Output of a DFT surrogate for known or invented materials

Sr5(PO4)3F (strontium fluoroapatite) in P63/m, hexagonal
functional: ML-HSE06 hybrid DFT
predicted bandgap: 7.2 eV

K4NiPtO6 in C2
functional: ML-HSE06 hybrid DFT
predicted bandgap: 1.8 eV

hafnium zirconium ruthenium selenide (Hf2ZrRu6Se18) in Pmmn, orthorhombic
functional: ML-HSE06 hybrid DFT
predicted bandgap: 0.8 eV

RaCa2Ga12O21 in Pm
functional: ML-DD-r2SCANH with spin-orbit coupling
predicted bandgap: 5.8 eV

W2Te2AsVO2 in P4mm, tetragonal
functional: ML-HSE06 hybrid DFT
predicted bandgap: 0.0 eV

BeCdAgBS4 in I-4, tetragonal
functional: ML-HSE06 hybrid DFT
predicted bandgap: 3.3 eV

V2Si3As3SeS3 in P-6, hexagonal
functional: ML-HSE06 hybrid DFT
predicted bandgap: 1.2 eV

MnP2S6 in R3, rhombohedral
functional: ML-HSE06 hybrid DFT
predicted bandgap: 1.2 eV

CsAs4S8O24Cl in I4
functional: ML-HSE06 hybrid DFT
predicted bandgap: 5.1 eV

Si3H4 in P21/m, monoclinic
functional: ML-HSE06 hybrid DFT
predicted bandgap: 3.0 eV

lithium hafnium telluride (Li4HfTe4) in I-42m, tetragonal
functional: ML-HSE06 hybrid DFT
predicted bandgap: 3.0 eV

barium strontium oxide (BaSrO4) in P4/mbm, tetragonal
functional: ML-HSEsol
predicted bandgap: 4.2 eV

zinc iron chloride (ZnFe2Cl6) in Pnnm, orthorhombic
functional: ML-HSE06 hybrid DFT
predicted bandgap: 3.7 eV

lanthanum tantalum zinc nitride (La2Ta6Zn3N14) in P41212, tetragonal
functional: ML-HSE06 hybrid DFT
predicted bandgap: 1.6 eV

yttrium gallium selenide (YGaSe3) in P2/m, monoclinic
functional: ML-HSE06 hybrid DFT
predicted bandgap: 1.9 eV

CuNiP8O22 in Cmm2
functional: ML-HSE06 hybrid DFT
predicted bandgap: 3.6 eV

Al2KSbO6 in Cmcm, orthorhombic
functional: ML-HSE06 hybrid DFT
predicted bandgap: 5.3 eV

mercury cadmium sulfide (HgCdS2) in P-4m2, tetragonal
functional: ML-DD-RSH-CAM with spin-orbit coupling
predicted bandgap: 1.5 eV

BaGeAs2 in I-42d
functional: ML-HSE06 hybrid DFT
predicted bandgap: 0.6 eV

GaSi4As3Ru4 in P2/m, monoclinic
functional: ML-DD-r2SCANH with spin-orbit coupling
predicted bandgap: 0.7 eV

C14H14S2 in P-1, triclinic
functional: ML-HSE06 hybrid DFT
predicted bandgap: 3.4 eV

SiBAsO6 in P21, monoclinic
functional: ML-HSE06 hybrid DFT
predicted bandgap: 6.5 eV

Ag6SrGe2Te2S6 in Cc, monoclinic
functional: ML-HSE06+D3
predicted bandgap: 1.6 eV

BaHoTlBr2F6 in P63/mmc
functional: ML-HSE06 hybrid DFT
remark: 4f levels left out
predicted bandgap: 2.8 eV